Surrogate-model predictions

monoclinic ordered Hf₀.₅Zr₀.₅O₂ (Pc, No. 7), beryllium–copper defect pair (Be_Hf–Cu_Hf), atomically ordered alloy; ML-DFT-HSE06; binding energy (positive if they attract) (Be_Hf(-2) + Cu_Hf(-3) → Be_Hf–Cu_Hf(-5)): -0.36 eV
A-La₂O₃, carbon–oxygen defect pair (Cᵢ–Oᵢ); estimated DFT-HSE06; binding energy (positive if they attract) (C_i(0) + O_i(-2) → C_i–O_i(-2)): 0.59 eV
diamond cubic Si (Fd-3m), vanadium (V, which isn't a vacancy) on Si's site next to interstitial H; estimated DFT-HSE06; binding energy (positive if they attract) (between neutral defects): 1.46 eV
zincblende ZnTe, arsenic–phosphorus defect pair (As_Zn–P_Zn); surrogate DFT-HSE06; binding energy (positive if they attract) (between neutral defects): 0.72 eV
sphalerite-type CdTe, sulfur–sulfur defect pair (S_Te–S_Te); ML-predicted DFT-HSE06; binding energy (positive if they attract) (S_Te(0) + S_Te(0) → S_Te–S_Te(0)): 0.03 eV
tungstenite (WS₂) (P6₃/mmc, No. 194), lithium–hydrogen defect pair (Li_W–Hᵢ); ML-DFT-HSE06; binding energy (positive if they attract) (Li_W(-2) + H_i(+1) → Li_W–H_i(-1)): 2.01 eV
4H-SiC, iodine–hydrogen defect pair (I_Si–Hᵢ); estimated DFT-HSE06; binding energy (positive if they attract) (Fermi level at the conduction band's bottom): 0.4 eV
C (Fd-3m), vanadium (V, which isn't a vacancy) on C's site next to interstitial Cu; surrogate DFT-HSE06; binding energy (positive if they attract) (Fermi level at the valence band's top): -0.2 eV
h-BN, aluminum–arsenic defect pair (Al_B–As_N); ML-predicted DFT-HSE06; binding energy (positive if they attract) (Al_B(0) + As_N(+2) → Al_B–As_N(+2)): 1.35 eV
cubic AlAs, tungsten–tungsten defect pair (W_Al–W_Al); ML-DFT-HSE06; binding energy (positive if they attract) (W_Al(-1) + W_Al(0) → W_Al–W_Al(-1)): 0.7 eV
monoclinic HfO2 (P21/c), Fe on Hf's site next to Mg on Hf's site; surrogate DFT-HSE06; binding energy (positive if they attract) (between neutral defects): 0.7 eV
low quartz (SiO₂), zinc–carbon defect pair (Zn_Si–Cᵢ); surrogate DFT-HSE06; binding energy (positive if they attract) (between neutral defects): 5.69 eV
alpha-quartz GeO2 (P3121), Al on Ge's site next to Si on Ge's site; ML-estimated DFT-HSE06; binding energy (positive if they attract) (between neutral defects): 0.17 eV
β-Ga2O3 (C2/m), Cl on O's site next to P on O's site; estimated DFT-HSE06; binding energy (positive if they attract) (Cl_O(+1) + P_O(+1) → Cl_O–P_O(+2)): -0.13 eV
wurtzite GaN (P63mc), interstitial Cr next to interstitial K; estimated DFT-HSE06; binding energy (positive if they attract) (between neutral defects): 0.35 eV
rutile SnO₂ (P4₂/mnm, No. 136), antimony–yttrium defect pair (Sb_Sn–Y_Sn); ML-predicted DFT-HSE06; binding energy (positive if they attract) (Sb_Sn(+1) + Y_Sn(-1) → Sb_Sn–Y_Sn(0)): 0.57 eV